Estimates, from a fitted model

# ML-estimated thermal conductivity [W/mK]; ML-estimated hardness [GPa]
LuNd<sub>3</sub>Te<sub>3</sub>Cl<sub>6</sub> is 0.85 1.77
FeBrO is 6.9 3.24
CaSiP<sub>2</sub> is 7.7 6.9
ZrSbCl (F-43m, cubic) is 3.41 3.04
Rh<sub>2</sub>(TeO<sub>4</sub>)<sub>3</sub> is 11.0 10.0
Nd<sub>5</sub>NO<sub>10</sub> is 1.88 6.3
Sr<sub>2</sub>Dy<sub>2</sub>Ga<sub>2</sub>P<sub>6</sub>O<sub>23</sub> is 2.03 7.2
BaTl<sub>2</sub>O<sub>4</sub> is 1.80 3.72